Surrogate-model predictions

Within estimated r2SCAN+rVV10, a TiSe₂(0001) (P3̄m1)/Ta(111) (Im3̄m) stack is found to have a work of separation per unit area of 2.32 J/m^2. Within estimated r2SCAN+rVV10, Ta-ended Ta₂N(101̄1) with a Ga(010) overlayer (remark: this method has passed no lab check, and failed one on pairs that react) is found to have an interface separation energy of 3.83 J/m^2. a VP(101̄0) (P6₃/mmc)/Pd₃Sn(110) (Pm3̄m) stack was studied in estimated r2SCAN+rVV10, where its work of separation per unit area equals 2.91 J/m^2. Within estimated r2SCAN+rVV10, a Ru₇B₃(0001) (P6₃mc)/Ti(101̄0) (P6₃/mmc) stack is found to have a work of separation per unit area of 6.1 J/m^2. Within estimated r2SCAN+rVV10, P21/c PrCuS2(001) on P-62m CaAgAs(10-10) is found to have a work of separation per unit area of 1.18 J/m^2. β-gallia-structured Ga₂O₃(100) with a Li(110) overlayer was studied in estimated r2SCAN+rVV10 (remark: this method failed a lab check: a work of adhesion's change between two substrates), where its interface separation energy equals 1.5 J/m^2. a Nb₃Se₄(101̄0) (P6₃/m)/YPt₃(110) (Pm3̄m) stack was studied in estimated r2SCAN+rVV10, where its work of separation per unit area equals 2.31 J/m^2. Within estimated r2SCAN+rVV10, Fm-3m SrO(100) on Pmc21 AlInN2(010) [wurtzite (10-10)] is found to have a work of separation per unit area of 1.05 J/m^2. Within estimated r2SCAN+rVV10, Fm-3m Au(100) on P-3m1 AgScSe2(10-10) (remark: this method failed a lab check: work of separation) is found to have a work of separation per unit area of 1.25 J/m^2. Fm-3m Pt(100) on P42/mnm CoGa3(111) was studied in estimated r2SCAN+rVV10, where its work of separation per unit area equals 4.26 J/m^2. Within estimated r2SCAN+rVV10, a ZrTe₂(0001) (P3̄m1)/LaOF(101) (P4/nmm) stack (remark: this method failed a lab check: work of separation) is found to have a work of separation per unit area of 0.41 J/m^2. Within estimated r2SCAN+rVV10, Pm-3n W(110) on I-43d Bi4Si3O12(110) (remark: this method failed a lab check: work of separation) is found to have a work of separation per unit area of 2.56 J/m^2. Within estimated r2SCAN+rVV10, RuAl(110) on NbN(110) (rock salt structure) (remark: this method has passed no lab check, and failed one on pairs that react) is found to have an interface separation energy of 3.83 J/m^2. a KF(100) (Fm3̄m)/InS(100) (Pnnm) stack was studied in estimated r2SCAN+rVV10, where its work of separation per unit area equals 0.17 J/m^2. Within estimated r2SCAN+rVV10, a LiC(011) (Immm)/NaYS₂(101̄4) (R3̄m) stack is found to have a work of separation per unit area of 0.58 J/m^2. Within estimated r2SCAN+rVV10, Ni₂B(112) with a Cu₃Au(111) overlayer (remark: this method has passed no lab check, and failed one on pairs that react) is found to have an interface separation energy of 3.46 J/m^2. Within estimated r2SCAN+rVV10, TiN(001) on Li3PO4(110) (lithiophosphate structure) (remark: this method failed a lab check: a work of adhesion's change between two substrates) is found to have an interface separation energy of 0.8 J/m^2. a ZnP₂(001) (P4₃2₁2)/GeAsSe(001) (Pnna) stack was studied in estimated r2SCAN+rVV10, where its work of separation per unit area equals 0.35 J/m^2. Within estimated r2SCAN+rVV10, VN(001) with an Au(001) overlayer (remark: this method has passed no lab check, and failed one on pairs that react) is found to have an interface separation energy of 1.6 J/m^2. P63/mmc Ti2GaN(0001) on Pnma YAlO3(110) was studied in estimated r2SCAN+rVV10 (remark: this method failed a lab check: work of separation), where its work of separation per unit area equals 2.32 J/m^2. Within estimated r2SCAN+rVV10, a LuIr₂(111) (Fd3̄m)/CdZnTe₂(001) (P4̄m2) [zincblende (100)] stack (remark: this method failed a lab check: work of separation) is found to have a work of separation per unit area of 1.94 J/m^2. P42/mnm MoO2(101) on Imma BaAg2(011) was studied in estimated r2SCAN+rVV10, where its work of separation per unit area equals 1.55 J/m^2. Within estimated r2SCAN+rVV10, Fm-3m Th(110) on R-3m PtCoO2(0001) is found to have a work of separation per unit area of 5.71 J/m^2. Within estimated r2SCAN+rVV10, a LaRu₂(110) (Fd3̄m)/TaRu(101) (P4/mmm) stack is found to have a work of separation per unit area of 4.29 J/m^2.